Surrogate-model predictions

ML-estimated r2SCAN gives Zr_Ga bound to a nearest-neighbour Ga vacancy with charge -2 in GaSb (zinc-blende) an energy barrier for diffusion (excluding formation) of 1.91 eV.

ML-estimated r2SCAN gives vacancy-mediated Re_N (V_N partner) in TiN (rock-salt) a diffusion barrier of 3.86 eV.

ML-HSE06 predicts that Fe migration by the interstitial mechanism in Si3N4 (space group P63/m) (β-phase, charge +3) has a rate-limiting migration barrier of 0.44 eV.

ML-predicted r2SCAN gives O-site N with an adjacent O vacancy in charge state +3 in monoclinic ZrO2 a migration barrier of 1.82 eV.

estimated r2SCAN gives the +1 state of the interstitial Ru atom in SiC (space group P63mc) (4H) a migration barrier of 2.31 eV.

ML-predicted HSE06 predicts that interstitial Na diffusion in Y2O3 (space group Ia-3) (bixbyite, charge +1) has a rate-limiting migration barrier of 1.38 eV.

ML-estimated r2SCAN predicts that F migration by the vacancy mechanism in TiSi2 (space group Fddd) (C54, on Ti's site, paired with a vacancy of Ti) has a migration enthalpy of 4.03 eV.

ML-predicted HSE06 predicts that Ge_Sn with a neighbouring V_Sn in the -4 charge state in SnO2 (rutile) has a migration barrier of 2.51 eV.

ML-predicted r2SCAN predicts that Ag_Rh with a neighbouring V_Rh in fcc Rh has an activation energy for migration of 1.85 eV.

surrogate HSE06 gives the 0 state of vacancy-assisted Cr on C sites (with V_C) in C (space group Fd-3m) (diamond-cubic) a kinetic barrier to long-range diffusion of 8.81 eV.

surrogate r2SCAN predicts that migration of interstitial Ni in Ga2O3 (space group C2/m) (β-phase, charge 0) has a migration barrier of 0.39 eV.

ML-estimated r2SCAN gives interstitially diffusing Br, q = -1 in hexagonal La2O3 a migration barrier of 0.92 eV.

estimated HSE06 gives O_As–V_As pair, q = +2 in GaAs (space group F-43m) (zinc-blende) a long-range migration barrier of 2.52 eV.

ML-estimated r2SCAN predicts that interstitial Pt atoms with charge +2 in ZnS (zinc-blende) has a migration barrier of 1.02 eV.

ML-estimated r2SCAN gives Pt atom at an interstitial site in the +4 charge state in GeO2 (space group P42/mnm) (rutile) a migration barrier of 1.66 eV.

ML-predicted r2SCAN predicts that vacancy-mediated nitrogen diffusion in HfO2 (space group Pca21) (polar orthorhombic, on O's site, paired with a vacancy of O, charge -1) has a migration barrier of 2.88 eV.

ML-predicted HSE06 gives interstitial Cr with charge +2 in ZnTe (space group F-43m) (zinc-blende) a hopping barrier for long-range diffusion of 0.7 eV.

ML-HSE06 gives vacancy-mediated Sn_Cd (V_Cd partner) [0] in zinc-blende CdTe an activation energy for migration of 1.51 eV.

ML-r2SCAN gives the interstitial N atom in the +1 charge state in θ-Al2O3 a migration energy of 1.23 eV.

ML-estimated r2SCAN gives migration of interstitial Al in HfZrO4 (space group Pc) (ordered ferroelectric, charge +1) a kinetic barrier to long-range diffusion of 2.08 eV.

estimated r2SCAN predicts that C_i, q = 0 in Y3Al5O12 (garnet) has an activation energy for migration of 1.47 eV.

ML-r2SCAN predicts that Ta migration by the interstitial mechanism in Si2N2O (space group Cmc21) (orthorhombic, charge +1) has a rate-limiting migration barrier of 0.99 eV.

estimated r2SCAN predicts that Si_int in charge state +2 in germanium has a migration energy of 1.18 eV.

ML-r2SCAN predicts that Ca migration by the interstitial mechanism in AlAs (space group F-43m) (zinc-blende, charge +2) has a migration enthalpy of 1.52 eV.